Surrogate-model predictions

| Crystal | Symmetry | Case | Method | Result |
|---|---|---|---|---|
| 4H-silicon carbide | - | Ca–Sn defect pair (Ca_Si–Sn_C) | ML-hybrid DFT (HSE06) | pair binding energy for Ca_Si (q = -1) + Sn_C (q = 0) → (Ca_Si-Sn_C) (q = -1) (energy released on pairing) 1.08 eV |
| wurtzite gallium nitride | P6_3mc, hexagonal | B–Sb defect pair (B_Ga–Sb_Ga) | surrogate hybrid DFT (HSE06) | pair binding energy for B_Ga (q = 0) + Sb_Ga (q = +2) + 2 e⁻ → (B_Ga-Sb_Ga) (q = 0) (energy released on pairing) 0.23 eV |
| beta-gallium oxide | C2/m, monoclinic | C–Cd defect pair (C_Ga–Cd_Ga) | surrogate hybrid DFT (HSE06) | pair binding energy for C_Ga (q = +1) + Cd_Ga (q = +1) → (C_Ga-Cd_Ga) (q = +2) (energy released on pairing) 0.87 eV |
| monoclinic HfZrO4 (HZO) | Pc, monoclinic | Ga–Si defect pair (Ga_O–Si_Hf), ordered arrangement of the alloy atoms | ML-estimated hybrid DFT (HSE06) | pair binding energy for Ga_O (q = -1) + Si_Hf (q = 0) → (Ga_O-Si_Hf) (q = -1) (energy released on pairing) 1.93 eV |
| theta-alumina | - | F–Ge defect pair (F_O–Ge_Al) | estimated hybrid DFT (HSE06) | pair binding energy for F_O (q = +1) + Ge_Al (q = -1) → (F_O-Ge_Al) (q = 0) (energy released on pairing) 1.8 eV |
| monoclinic zirconia | - | F–N defect pair (F_i–N_i) | ML-hybrid DFT (HSE06) | pair binding energy for F_i (q = -1) + N_i (q = -2) → (F_i-N_i) (q = -3) (energy released on pairing) -0.08 eV |
| monoclinic hafnium oxide | P2_1/c, monoclinic | C–Cu defect pair (C_Hf–Cu_i) | ML-predicted hybrid DFT (HSE06) | pair binding energy for C_Hf (q = +1) + Cu_i (q = +3) → (C_Hf-Cu_i) (q = +4) (energy released on pairing) 1.01 eV |
| quartz (silica) | P3_221, trigonal | As–Ca defect pair (As_Si–Ca_Si) | ML-hybrid DFT (HSE06) | pair binding energy for As_Si (q = +1) + Ca_Si (q = -1) → (As_Si-Ca_Si) (q = 0) (energy released on pairing) 1.81 eV |
| zircon (ZrSiO4) | - | Hf–Li defect pair (Hf_Zr–Li_Zr) | ML-hybrid DFT (HSE06) | pair binding energy for E_F = E_v + E_g/2 (energy released on pairing) 0.09 eV |
| beta-silicon nitride | - | B–C defect pair (B_Si–C_i) | surrogate hybrid DFT (HSE06) | pair binding energy for B_Si (q = -1) + C_i (q = +2) → (B_Si-C_i) (q = +1) (energy released on pairing) 3.67 eV |
| C | Fd-3m | Sb on C's site next to interstitial Cu | ML-estimated hybrid DFT (HSE06) | pair binding energy for E_F = E_v + E_g/2 (energy released on pairing) -0.73 eV |
| BN | F-43m | C on N's site next to Hf on B's site | surrogate hybrid DFT (HSE06) | pair binding energy for C_N (q = -1) + Hf_B (q = +1) → (C_N-Hf_B) (q = 0) (energy released on pairing) 0.83 eV |